Task: estimate the ML-DFT (r2SCAN) result for MnNbSe5 [#11].
Answer: Drude plasma energy ħΩ_p 2.02 eV

Task: estimate the ML-DFT (r2SCAN) result for Al2Fe3V [#65].
Answer: Drude plasma energy ħΩ_p 2.68 eV

Q: What does ML-DFT (r2SCAN) give for Be6Cu2Ga2InPd17 [#99]?
A: The Drude plasma energy ħΩ_p is 4.83 eV.

Q: What does ML-DFT (r2SCAN) give for AlNb5 [#12]?
A: The Drude plasma energy ħΩ_p is 4.30 eV.

Q: What does ML-DFT (r2SCAN) give for InMg3Sr4 [#166]?
A: The Drude plasma energy ħΩ_p is 3.79 eV.

Q: What does ML-r²SCAN+rVV10 give for SrInMg2S6 [C2/c]?
A: The Drude plasma energy ħΩ_p is 1.09 eV.

Task: estimate the ML-DFT (r2SCAN) result for Ba2CaGa3Sn4 [#115].
Answer: Drude plasma energy ħΩ_p 4.25 eV

Q: What does ML-DFT (r2SCAN) give for Au4Cu3Ta [#12]?
A: The Drude plasma energy ħΩ_p is 4.80 eV.

Q: What does ML-r²SCAN, from the Fermi surface give for MgInSn2Pd10 [Pmc21]?
A: The directionally averaged Drude plasma energy is 3.88 eV.

Task: estimate the ML-DFT (r2SCAN) result for Ag4AuMg [#12].
Answer: Drude plasma energy ħΩ_p 7.81 eV

Task: estimate the ML-DFT (r2SCAN) result for AuIrRhZn3Zr3 [#174].
Answer: Drude plasma energy ħΩ_p 3.37 eV

Task: estimate the ML-DFT (r2SCAN) result for Zr3VGa8 [R3m].
Answer: Drude plasma energy ħΩ_p 2.65 eV

Q: What does ML-DFT (r2SCAN) give for C4MnYb2 [#2]?
A: The Drude plasma energy ħΩ_p is 1.32 eV.

Task: estimate the ML-DFT (r2SCAN) result for Cu5In5Pt2S2 [#38].
Answer: Drude plasma energy ħΩ_p 3.70 eV

Task: estimate the ML-DFT (r2SCAN) result for LiPd4Sr [#225].
Answer: Drude plasma energy ħΩ_p 3.83 eV

Q: What does ML-DFT (r2SCAN) give for GeLi6SbSe2 [#139]?
A: The Drude plasma energy ħΩ_p is 4.28 eV.

Task: estimate the ML-DFT (r2SCAN) result for Ca6AuIn2 [P42/mnm].
Answer: Drude plasma energy ħΩ_p 2.05 eV

Q: What does ML-DFT (r2SCAN) give for Ga2Ir5Sn2 [#2]?
A: The Drude plasma energy ħΩ_p is 3.44 eV.

Q: What does ML-DFT (r2SCAN) give for PaAl14Zn10FeCu2 [P4/m]?
A: The Drude plasma energy ħΩ_p is 3.79 eV.

Q: What does ML-DFT (r2SCAN) give for AlMg4Pd5 [#123]?
A: The Drude plasma energy ħΩ_p is 6.60 eV.

Q: What does ML-DFT (r2SCAN) give for Pd3Te4V [#35]?
A: The Drude plasma energy ħΩ_p is 2.26 eV.

Q: What does ML-DFT (r2SCAN) give for Au3Ba6F [#4]?
A: The Drude plasma energy ħΩ_p is 1.26 eV.

Q: What does ML-DFT (r2SCAN) give for Ba2CaMg [P4/mmm]?
A: The Drude plasma energy ħΩ_p is 2.66 eV.

Task: estimate the ML-DFT (r2SCAN) result for Ge2Fe3Al9 [C2/c].
Answer: Drude plasma energy ħΩ_p 1.84 eV